Crystal, Symmetry, System, Theory, Remark, Result
TaWAl3Si (tantalum tungsten aluminum silicide), C222_1, (110) surface plane, ML-r²SCAN, -, surface formation energy 2.02 J m⁻²
β-Al0.25In0.25Ga1.5O3/β-Al1.5In0.5O3 heterojunction (substrate: β-Al0.75Ga1.25O3(010)), -, -, an ML model of a dielectric-dependent hybrid+SOC, this method failed a lab check, conduction band lineup (β-Al1.5In0.5O3 measured from β-Al0.25In0.25Ga1.5O3) 0.82 eV
interface between Pd(111) and AlN(10−10), -, -, ML-r2SCAN+rVV10 with HSE06 band edges, -, electron injection barrier 3.57 eV
51.8Ta2O5-26.8Al2O3-21.4HfO2 glass (mol%), -, -, ML-r²SCAN, a learned potential made the glass, static k value 14.6
Yb2SnNbO6, C2/m, -, ML-r²SCAN, -, K_0 156 GPa
PdHfO4, P2/m, -, "ML-r2SCAN, quasi-harmonic to first order", -, r2SCAN-calculated average linear thermal expansivity at room temperature 4.2 ×10⁻⁶ K⁻¹
Ir2CuInB (iridium copper indium boride), P4/mmm, -, ML-HSE, -, predicted energy band gap 0.00 eV
"crystalline NbZr gate electrode on HfSiO4, interfacial oxygen 7 nm⁻²", -, -, ML-r²SCAN, a learned potential made the glass, ideal work of separation with unrelaxed surfaces 1.82 J m⁻²
SrSnO3/PbHf0.5Sn0.5O3 heterojunction (substrate: Ba0.5Ca0.5TiO3(001)), -, -, an ML model of a dielectric-dependent hybrid+SOC, this method failed a lab check, valence band lineup (SrSnO3 measured from PbHf0.5Sn0.5O3) -1.38 eV
amorphous Si70La26Mg4 oxide, -, -, ML-r²SCAN, a learned potential made the glass, formation energy per atom -3.14 eV atom⁻¹
Sb2O5 deposited on MoSe2 monolayer, -, -, ML-r2SCAN with hybrid band edges, a learned potential made the glass; this method failed a lab check, "conduction band offset (CBO, Sb2O5 minus MoSe2) -1.33 eV"
NaBaCoCl6 (sodium barium cobalt chloride), P2_1/c, -, ML-r2SCAN+U, -, m_h* 9.8 m0
Ti host with Pt solute at T = 500 K, -, -, ML-r²SCAN, -, GB segregation free energy -0.43 eV
two-layer TaOsTe4 slab, -, -, ML-r2SCAN+rVV10, this method failed a lab check, ideal work of separation 0.364 J m⁻²
Na3Ac2(BO3)3, Amm2, -, ML-r²SCAN, without LO-TO splitting, top zone-centre optical mode 1327 cm-1
DyPS4, I4_1/acd, "Br_S defect, optimal growth conditions for forming the defect", ML-r2SCAN with HSE06 band edges, further charges may be stable, midgap formation energy 1.34 eV